{"compound": "HfOSe", "space_group": "P2₁3", "system": "absolute temperature 300 K", "method": "ML-r2SCAN+rVV10", "lattice thermal conductivity without isotope scattering [W/m-K]": 8.9}
{"compound": "CsLuTe₂SeO₂", "space_group": "P2₁/c", "system": "absolute temperature 300 K", "method": "ML-r2SCAN+rVV10", "lattice thermal conductivity without isotope scattering [W/m-K]": 1.00}
{"compound": "Ca₆GeAuS₉", "space_group": "P6₃", "system": "absolute temperature 300 K", "method": "ML-r2SCAN", "lattice thermal conductivity without isotope scattering [W/m-K]": 1.00}
{"compound": "Sc₂UO₆", "space_group": "P2/c", "system": "temperature: 300", "method": "ML-r2SCAN", "isotropic average of the lattice thermal conductivity tensor at 300 K without isotopic disorder (phonon Boltzmann equation, r2SCAN meta-GGA) [W/m-K]": 4.6}
{"compound": "GaAl₄As₅", "space_group": "I4̄m2", "system": "temperature: 300", "method": "ML-r2SCAN+rVV10", "isotropic average of the lattice thermal conductivity tensor at 300 K without isotopic disorder (phonon Boltzmann equation, r2SCAN meta-GGA) [W/m-K]": 48}
{"compound": "CaNi9O10", "space_group": "P-1", "system": "at 300 K", "method": "ML-r2SCAN+U", "lattice thermal conductivity without isotope scattering [W/m-K]": 13.1}
{"compound": "GaZnSe", "space_group": "R3̄m", "method": "ML-r2SCAN+rVV10", "isotropic average of the lattice thermal conductivity tensor at 300 K without isotopic disorder (phonon Boltzmann equation, r2SCAN meta-GGA) [W/m-K]": 6.8}
{"compound": "Nb₃Te₁₅Mo₄W₂I₃", "space_group": "P4/nmm", "system": "absolute temperature 300 K", "method": "ML-r2SCAN", "lattice thermal conductivity without isotope scattering [W/m-K]": 4.9}
{"compound": "Rb₂ThTe₃", "space_group": "C2/m", "method": "ML-r2SCAN", "isotropic average of the lattice thermal conductivity tensor at 300 K without isotopic disorder (phonon Boltzmann equation, r2SCAN meta-GGA) [W/m-K]": 0.90}
{"compound": "Pb16FeZr15O48", "space_group": "P1", "system": "at 300 K", "method": "ML-r2SCAN", "lattice thermal conductivity without isotope scattering [W/m-K]": 1.44}
{"compound": "PmSmMgSiO6", "space_group": "P21", "system": "at 300 K", "method": "ML-r2SCAN", "lattice thermal conductivity without isotope scattering [W/m-K]": 5.6}
{"compound": "AgAlS₂", "space_group": "P4̄m2", "method": "ML-r2SCAN", "isotropic average of the lattice thermal conductivity tensor at 300 K without isotopic disorder (phonon Boltzmann equation, r2SCAN meta-GGA) [W/m-K]": 2.46}
{"compound": "Cs₂Y₄Fe₃S₁₀", "space_group": "Fdd2", "system": "absolute temperature 300 K", "method": "ML-r2SCAN", "lattice thermal conductivity without isotope scattering [W/m-K]": 1.12}
{"compound": "Ba₃As₂", "space_group": "Ia3̄", "system": "absolute temperature 300 K", "method": "ML-r2SCAN+rVV10", "lattice thermal conductivity without isotope scattering [W/m-K]": 1.24}
{"compound": "Li₂La₄Ag₂SeS₃O₄", "space_group": "P1̄", "system": "absolute temperature 300 K", "method": "ML-r2SCAN", "lattice thermal conductivity without isotope scattering [W/m-K]": 1.70}
{"compound": "Cu₃B₇O₁₂", "space_group": "F4̄3c", "system": "absolute temperature 300 K", "method": "ML-r2SCAN+U", "lattice thermal conductivity without isotope scattering [W/m-K]": 1.76}
{"compound": "V₄ZnSe₅", "space_group": "P1̄", "method": "ML-r2SCAN+rVV10", "isotropic average of the lattice thermal conductivity tensor at 300 K without isotopic disorder (phonon Boltzmann equation, r2SCAN meta-GGA) [W/m-K]": 3.5}
{"compound": "PbTeO₄", "space_group": "C2/c", "system": "absolute temperature 300 K", "method": "ML-r2SCAN", "lattice thermal conductivity without isotope scattering [W/m-K]": 3.18}
{"compound": "MgBeTe₂", "space_group": "P3", "method": "ML-r2SCAN+rVV10", "isotropic average of the lattice thermal conductivity tensor at 300 K without isotopic disorder (phonon Boltzmann equation, r2SCAN meta-GGA) [W/m-K]": 12.3}
{"compound": "K₅Li₁₀Ac₃Sc₂As₁₀", "space_group": "P1", "system": "temperature: 300", "method": "ML-r2SCAN", "isotropic average of the lattice thermal conductivity tensor at 300 K without isotopic disorder (phonon Boltzmann equation, r2SCAN meta-GGA) [W/m-K]": 1.21}
{"compound": "YBSeO₆", "space_group": "P3̄1c", "system": "absolute temperature 300 K", "method": "ML-r2SCAN+U", "lattice thermal conductivity without isotope scattering [W/m-K]": 12.4}
{"compound": "Cs₂NiF₆", "space_group": "Fm3̄m", "system": "absolute temperature 300 K", "method": "ML-r2SCAN", "lattice thermal conductivity without isotope scattering [W/m-K]": 1.06}
{"compound": "CaCd₂AsP", "space_group": "P3m1", "system": "absolute temperature 300 K", "method": "ML-r2SCAN", "lattice thermal conductivity without isotope scattering [W/m-K]": 2.47}
{"compound": "MnNiPdO4", "space_group": "Imma", "system": "at 300 K", "method": "ML-r2SCAN+U", "lattice thermal conductivity without isotope scattering [W/m-K]": 18.5}
{"compound": "Cs₅PbBiAs₂", "space_group": "Pnma", "system": "temperature: 300", "method": "ML-r2SCAN", "isotropic average of the lattice thermal conductivity tensor at 300 K without isotopic disorder (phonon Boltzmann equation, r2SCAN meta-GGA) [W/m-K]": 0.240}
{"compound": "euclase (BeAlSiO₄(OH))", "system": "absolute temperature 300 K", "method": "ML-r2SCAN", "lattice thermal conductivity without isotope scattering [W/m-K]": 20.0}
{"compound": "Zn₅OSe₄", "space_group": "I4̄m2", "system": "absolute temperature 300 K", "method": "ML-r2SCAN", "lattice thermal conductivity without isotope scattering [W/m-K]": 7.7}
{"compound": "Ti(PO4)F", "space_group": "C2/c", "system": "at 300 K", "method": "ML-r2SCAN", "lattice thermal conductivity without isotope scattering [W/m-K]": 6.6}
{"compound": "Cr₂TcAsO₆", "space_group": "P1", "system": "absolute temperature 300 K", "method": "ML-r2SCAN+U", "lattice thermal conductivity without isotope scattering [W/m-K]": 9.3}
{"compound": "HfP2O6", "space_group": "Pa-3", "system": "at 300 K", "method": "ML-r2SCAN", "lattice thermal conductivity without isotope scattering [W/m-K]": 1.67}
{"compound": "Rb9ScNb3F27", "space_group": "P312", "system": "at 300 K", "method": "ML-r2SCAN", "lattice thermal conductivity without isotope scattering [W/m-K]": 0.47}
{"compound": "LiScTe₂", "space_group": "R3̄m", "system": "temperature: 300", "method": "ML-r2SCAN+rVV10", "isotropic average of the lattice thermal conductivity tensor at 300 K without isotopic disorder (phonon Boltzmann equation, r2SCAN meta-GGA) [W/m-K]": 2.54}